ML estimates for known or invented materials (not calculations)

HfTa3WSi8S16 (P-6m2), (0001) surface; ML-RPBE; adsorption energy of atomic hydrogen at the GGA-RPBE level: 0.25 eV
film of Ca₃Hf on a-ZrO₂; ML-r2SCAN meta-GGA (remark: a learned potential made the glass; this method failed a lab check); effective work function (EWF): 3.55 eV
Ni₂Ru₃Ir (101̄4) (No. 166); ML-r2SCAN meta-GGA; work function: 4.94 eV
amorphous Ge15As12Se73; ML-r²SCAN+rVV10 (remark: a learned potential made the glass); mass density: 4.22 g/cc